These calculated values have been blurred a little, so none is exact

{"compound": "alpha-Al₂O₃", "space_group": "R3̄c", "system": "complex formed by a substitutional C impurity at the Al site and a substitutional Si impurity at the Al site", "method": "approximate HSE", "binding energy of the complex (C_Al¹⁻ + Si_Al¹⁺ → (C_Al-Si_Al)⁰, energy cost of separating the pair) [eV]": 1.3}